Machine-learning estimates, not calculations

hexagonal Pd$_{2}$Si(11$\bar{2}$1) on a tetragonal Mo$_{5}$Si$_{3}$(110) substrate by ML-predicted r2SCAN+rVV10 -> work of separation 3.65 J/m²
tetragonal MnPd(001) on a tetragonal CuInSe$_{2}$(101) substrate by ML-predicted r2SCAN+rVV10 (remark: this method failed a lab check: work of separation) -> work of separation 1.97 J/m²
tetragonal Ni$_{2}$B(101) on a monoclinic MgV$_{2}$O$_{6}$(001) substrate by ML-predicted r2SCAN+rVV10 (remark: this method failed a lab check: work of separation) -> work of separation 1.4 J/m²
cubic ScAs(100) on a rhombohedral Ni$_{3}$S$_{2}$(01$\bar{1}$2) substrate by ML-predicted r2SCAN+rVV10 -> work of separation 2.11 J/m²